Surrogate-model predictions

[ML-predicted HSE06] 3C-SiC, V_C-Si_i pair: binding energy (positive if they attract) (v_C(+1) + Si_i(+2) → v_C–Si_i(+3)) = 2.49 eV
[surrogate HSE06] bulk hexagonal BN, Cu substituting for B next to Sn on the B site: binding energy, neutral complex from neutral partners = 3.57 eV
[ML-DFT-HSE06] α-quartz silica, complex formed by interstitial vanadium and fluorine at the oxygen position: binding energy (positive if they attract) (F_O(-1) + vanadium_i(0) → F_O–vanadium_i(-1)) = 0.98 eV
[ML-estimated HSE06] theta-Al2O3 (C2/m), Mg on Al's site next to interstitial Mn: binding energy with the Fermi level at the conduction band's bottom = 0.1 eV
[surrogate HSE06] zinc-blende CdTe (F-43m), C_Cd-Li_Cd complex: neutral complex dissociation energy = 1.05 eV
[ML-predicted HSE06] zinc-blende GaAs, single Ba atom replacing Ga and La occupying one Ga site side by side: stabilization energy of the pair in Ba_Ga(-1) + La_Ga(0) → Ba_Ga–La_Ga(-1) = 0.08 eV
[ML-estimated HSE06] cubic Y2O3 (Ia-3), Li substituting for Y in the first coordination shell of a single Ba atom replacing Y: complex binding energy for total charge 0 = 1.54 eV
[surrogate HSE06] zinc-blende GaP, Al replacing a Ga atom paired with a H interstitial: binding energy associated with Al_Ga(0) + H_i(+1) → Al_Ga–H_i(+1) = 0.11 eV
[estimated HSE06] β-Si3N4 (P63/m), Ca on Si's site next to Ca on Si's site: neutral complex dissociation energy = 1.84 eV
[ML-estimated HSE06] ferroelectric orthorhombic HfO2, nearest-neighbour configuration of the Li_i defect and the N_i defect: pair binding energy (Li_i(+1) + N_i(+1) → Li_i–N_i(+2)) = 0.08 eV
[ML-predicted HSE06] bulk 2H-WS2, substitutional Ge on the W site immediately neighbouring O on the S sublattice: charge-conserving binding energy for Ge_W(-1) + O_S(0) → Ge_W–O_S(-1) = 0.16 eV
[ML-predicted HSE06] wurtzite AlN (P63mc), La on the Al sublattice next to the Sn_Al substitutional defect: binding energy for all-neutral constituents = 0.22 eV
[estimated HSE06] wurtzite GaN, nearest-neighbor pair of Br in place of one N atom and Al in place of one Ga atom: energy released by the reaction Al_Ga(0) + Br_N(0) → Al_Ga–Br_N(0) = 0.13 eV
[estimated HSE06] rutile (TiO2), magnesium in place of one titanium atom beside arsenic in place of one oxygen atom: energy released by the reaction As_O(+5) + Mg_Ti(-2) → As_O–Mg_Ti(+3) = 1.09 eV
[ML-estimated HSE06] bixbyite In2O3, missing O atom paired with an extra, interstitial K atom: binding energy for v_O(+2) + K_i(+1) → v_O–K_i(+3) = -0.59 eV
[surrogate HSE06] ZnTe (F-43m), one Be atom in place of a host Zn atom directly beside Y occupying one Zn site: binding energy (positive if they attract) (Fermi level at the conduction band's bottom) = 0.2 eV